Estimates, from a fitted model

Columns: ML-estimated volume per atom [Å³/atom]; ML-estimated ΔH_f [eV/atom]; ML-estimated bulk modulus [GPa]
KLiSrSi₄O₁₁ | 13.67 -3.1 63
monoclinic GaBiCl₆ (P2₁/c) | 28.9 -1.2 14
TbSnAu₂ | 20.9 -0.73 100
BaEu2O5Sr | 16.50 -3.3 100
CaNd₂RuO₆ | 13.08 -2.9 140
Y₂B₆Ir | 10.78 -0.74 210
CaSiH₁₀CO₁₀ | 9.03 -1.6 37
La₃CuBi₅ | 29.5 -0.8 61
CaAl₂Si₆H₅Sb₁₆ | 25.1 -0.08 39
TiGa₂Br₈ | 31.6 -1.2 10
HoSPd | 18.73 -1.5 100
ErScB₃PbAu₃ | 15.60 -0.48 140
ErPd₂La₂ | 26.1 -0.73 60
Na₃CO₃F | 12.07 -2.2 44
Sr₄TbNi₂Fe₂O₁₄ | 11.96 -2.3 140
Ca₄P₂.₈₅As₀.₁₅ | 24.3 -1.3 53
CuSiSeS | 19.75 -0.52 71
rhombohedral Ba₃ScIrO₆ (R3̄c) | 15.43 -2.8 120
Tm₁.₄₁Te₄NiBi₀.₅₉ | 27.9 -0.8 41
Zr₆Co₂₀P₁₃ | 12.21 -0.8 200
ErH₅C₄SBr₂O₇ | 13.69 -1.1 19
Ca₃Pd₇Pt₂ | 16.91 -0.61 130
CoAg₂SnO₄ | 13.35 -1.1 120
GaPdF5 | 12.63 -2.3 39